Approximate values from a learned model

With ML-r2SCAN with HSE06 band edges, we obtain for TaNi2 on AlGaSb2(001) (remark: this method failed a lab check) an electron barrier of 0.5 eV. With ML-r2SCAN with HSE06 band edges, we obtain for 6H-SiC(000-1) covered by AuGa (remark: this method failed a lab check) an electron barrier of 2.1 eV. With ML-r2SCAN with HSE06 band edges, we obtain for Ge(111) covered by Ti3Pd5 (remark: this method failed a lab check) an electron barrier of 0.6 eV. With ML-r2SCAN with HSE06 band edges, we obtain for V2H on AlN(000-1) (remark: this method failed a lab check) an electron barrier of 2.2 eV. With ML-r2SCAN with HSE06 band edges, we obtain for AlN(0001) covered by VSb2 (remark: this method failed a lab check) an electron barrier of 1.9 eV. With ML-r2SCAN with HSE06 band edges, we obtain for LaRh3 on AlGaAs2(110) (remark: this method failed a lab check) an electron barrier of 0.9 eV. With ML-r2SCAN with HSE06 band edges, we obtain for CdSe(0001) covered by PdCu3 (remark: this method failed a lab check) an electron barrier of 0.0 eV. Calculations on Mo5Si3 on InAs(001) with ML-r2SCAN with HSE06 band edges (remark: this method failed a lab check) yield an electron barrier of -0.3 eV. With ML-r2SCAN with HSE06 band edges, we obtain for AlAs(110) covered by Y5Sn3 (remark: this method failed a lab check) an electron barrier of 0.6 eV. Calculations on InGaP2(001) covered by ZrB12 with ML-r2SCAN with HSE06 band edges (remark: this method failed a lab check) yield an electron barrier of 0.6 eV. Calculations on CuSe2 on GaN(0001) with ML-r2SCAN with HSE06 band edges (remark: this method failed a lab check) yield an electron barrier of 0.5 eV. Calculations on c-BN(001) covered by Zr2Ag with ML-r2SCAN with HSE06 band edges (remark: this method failed a lab check) yield an electron barrier of 3.1 eV. Calculations on Si(111) covered by V2Ga5, with Zn segregation with ML-r2SCAN with HSE06 band edges (remark: this method failed a lab check) yield an electron barrier of 0.6 eV. With ML-r2SCAN with HSE06 band edges, we obtain for β-Ga2O3(-201) covered by PtZn (remark: this method failed a lab check) an electron barrier of 0.7 eV. With ML-r2SCAN with HSE06 band edges, we obtain for InGaP2(110) covered by YRh5 (remark: this method failed a lab check) an electron barrier of 0.8 eV. Calculations on Si(100) covered by ScCu, with Se segregation with ML-r2SCAN with HSE06 band edges (remark: this method failed a lab check) yield an electron barrier of 0.1 eV.